a-Sn0.8Lu0.2O1.9/GaN stack / ML-r2SCAN with hybrid band edges (remark: a learned potential made the glass; this method failed a lab check) / conduction-edge offset (barrier for electrons) -0.90 eV